Learned estimates of DFT results for known or invented materials

With an ML model of a dielectric-dependent hybrid + SOC, we obtain for the β-Al₀.₂₅In₀.₂₅Ga₁.₅O₃/β-Al₁.₂₅Ga₀.₇₅O₃ interface, pseudomorphic on β-Al₀.₅Ga₁.₅O₃(001) (remark: this method failed a lab check) a conduction-band edge of β-Al₁.₂₅Ga₀.₇₅O₃ above that of β-Al₀.₂₅In₀.₂₅Ga₁.₅O₃ of 1.15 eV.

With an ML model of a dielectric-dependent hybrid + SOC, we obtain for the β-In₀.₂₅Ga₁.₇₅O₃/β-Al₁.₂₅In₀.₅Ga₀.₂₅O₃ interface, pseudomorphic on β-Al₀.₂₅Ga₁.₇₅O₃(001) (remark: this method failed a lab check) a conduction-band edge of β-Al₁.₂₅In₀.₅Ga₀.₂₅O₃ above that of β-In₀.₂₅Ga₁.₇₅O₃ of 0.59 eV.

Calculations on the β-AlIn₀.₅Ga₀.₅O₃/β-Al₁.₂₅In₀.₅Ga₀.₂₅O₃ interface, pseudomorphic on β-Al₀.₅In₀.₂₅Ga₁.₂₅O₃(001) with an ML model of a dielectric-dependent hybrid + SOC (remark: this method failed a lab check) yield a conduction-band edge of β-Al₁.₂₅In₀.₅Ga₀.₂₅O₃ above that of β-AlIn₀.₅Ga₀.₅O₃ of 0.31 eV.

With an ML model of a dielectric-dependent hybrid + SOC, we obtain for the β-AlGaO₃/β-Al₀.₇₅In₀.₅Ga₀.₇₅O₃ interface, pseudomorphic on β-Al₁.₅In₀.₅O₃(010) (remark: this method failed a lab check) a conduction-band edge of β-Al₀.₇₅In₀.₅Ga₀.₇₅O₃ above that of β-AlGaO₃ of -1.16 eV.

With an ML model of a dielectric-dependent hybrid + SOC, we obtain for the NaTaO₃/Sr₀.₅Ca₀.₅Sn₀.₂₅Ti₀.₇₅O₃ interface, pseudomorphic on LaAl₀.₅Ga₀.₅O₃(001) (remark: this method failed a lab check) a conduction-band edge of Sr₀.₅Ca₀.₅Sn₀.₂₅Ti₀.₇₅O₃ above that of NaTaO₃ of -0.15 eV.

With an ML model of a dielectric-dependent hybrid + SOC, we obtain for the LaAl₀.₇₅Y₀.₂₅O₃/Sr₀.₅Pb₀.₅Sn₀.₇₅Ti₀.₂₅O₃ interface, pseudomorphic on SrTiO₃(001) (remark: this method failed a lab check) a conduction-band edge of Sr₀.₅Pb₀.₅Sn₀.₇₅Ti₀.₂₅O₃ above that of LaAl₀.₇₅Y₀.₂₅O₃ of -1.69 eV.

With an ML model of a dielectric-dependent hybrid + SOC, we obtain for the PbGeO₃/SrSnO₃ interface, pseudomorphic on KNbO₃(001) (remark: this method failed a lab check) a conduction-band edge of SrSnO₃ above that of PbGeO₃ of 2.21 eV.

With an ML model of a dielectric-dependent hybrid + SOC, we obtain for the La₀.₅Bi₀.₅Sc₀.₅Y₀.₅O₃/AgTa₀.₂₅Nb₀.₇₅O₃ interface, pseudomorphic on LaInO₃(001) (remark: this method failed a lab check) a conduction-band edge of AgTa₀.₂₅Nb₀.₇₅O₃ above that of La₀.₅Bi₀.₅Sc₀.₅Y₀.₅O₃ of -1.56 eV.

With an ML model of a dielectric-dependent hybrid + SOC, we obtain for the PbHf₀.₇₅Ge₀.₂₅O₃/BiInO₃ interface, pseudomorphic on BiAl₀.₇₅Lu₀.₂₅O₃(001) (remark: this method failed a lab check) a conduction-band edge of BiInO₃ above that of PbHf₀.₇₅Ge₀.₂₅O₃ of 0.48 eV.

Calculations on SrZrO3/PbTi0.5Ge0.5O3 on BiInO3(001) with an ML model of a dielectric-dependent hybrid + SOC (remark: this method failed a lab check) yield a conduction-band edge of PbTi₀.₅Ge₀.₅O₃ above that of SrZrO₃ of -1.65 eV.

Calculations on the PbZr₀.₇₅Ge₀.₂₅O₃/LaAl₀.₂₅Y₀.₇₅O₃ interface, pseudomorphic on KTaO₃(001) with an ML model of a dielectric-dependent hybrid + SOC (remark: this method failed a lab check) yield a conduction-band edge of LaAl₀.₂₅Y₀.₇₅O₃ above that of PbZr₀.₇₅Ge₀.₂₅O₃ of 2.92 eV.

With an ML model of a dielectric-dependent hybrid + SOC, we obtain for the β-Al₀.₇₅In₀.₅Ga₀.₇₅O₃/β-AlIn₀.₂₅Ga₀.₇₅O₃ interface, pseudomorphic on β-Ga₂O₃(010) (remark: this method failed a lab check) a conduction-band edge of β-AlIn₀.₂₅Ga₀.₇₅O₃ above that of β-Al₀.₇₅In₀.₅Ga₀.₇₅O₃ of 0.67 eV.